Estimates from a network trained on simulations for possibly hypothetical materials

We ran ML-r²SCAN on the (1 1 1) face of GaS3 (No. 223) and found that its work function φ is 5.28 eV.
We ran ML-r²SCAN+rVV10 on a neutral Sb vacancy in Sb4AsP3 (P-43m) (Sb-rich) and found that its E_form is 0.85 eV.